According to ML-GGA-PBEsol, ZrNiSb (P-62m) has an estimated E_g of 0.0 eV.

At the ML-r²SCAN+rVV10 with HSE06 band edges level, a B2 PrCd(100)/tetragonal CdAs2(110) Schottky contact (remark: this method failed a lab check; 4f levels left out) shows a barrier height Φ_Bn of 0.0 eV.

At the ML-r²SCAN level, the Sc4AsTe3(110) surface (Cmmm) shows a workfunction of 4.4 eV.

At the ML-r²SCAN level, BaCa2PtO5 (Immm) shows a formation energy from the elements of -2.4 eV per atom.

According to ML-HSE, an interstitial H atom (H_i) in In7GeIrO8 (F-43m) (remark: further charges may be stable) has a (+/0) charge transition level above the VBM of 1.4 eV.

At the ML-r²SCAN level, the Al–Mn antisite pair in low-temperature Mn4Al11 (charge: 0) shows an antisite pair formation energy (nearby sites) of 1.1 eV.

At the ML-r²SCAN+rVV10 level, the Ba2MnWO6(100) surface (I4/m) shows a surface energy σ of 1.2 J/m2.

At the ML model of a learned potential level, a-As39Sb16Te45 shows a dens. of 5.6 g/cm^3.

According to ML-r²SCAN, HfPd3Ga3 (P6_3/m) has a formation energy from the elements of -0.6 eV per atom.

At the ML-r²SCAN+rVV10 level, MgCo3S4 (Pmn21) (remark: without LO-TO splitting) shows a highest-frequency Γ mode without LO–TO splitting of 364 cm⁻¹.

According to ML-HSEsol, Mg3CdTe8 (R-3) has an electronic contribution to the dielectric constant of 9.

At the ML-r²SCAN level, dilute-limit Ge incorporation in Pd shows a solution energy relative to the elemental solute of -1.4 eV.

According to ML-r²SCAN+rVV10 with HSE06 band edges, a tetragonal Mo2N(001)/orthorhombic AgCu2PS4(010) Schottky contact (remark: this method failed a lab check) has a barrier height Φ_Bn of 1.6 eV.

According to ML-r²SCAN, Sr2AgNpO6 (C2/m) has an electronic contribution to the dielectric constant of 5.5.

According to ML-r²SCAN+rVV10, with HSE06's ε∞, Th2HfO6 (Immm) has a static relative permittivity of 22.

According to ML-r²SCAN, amorphous B25Co7Ta68 alloy (remark: a learned potential made the glass; the modulus is about 15% above a fully relaxed glass's) has an elastic modulus of 207 GPa.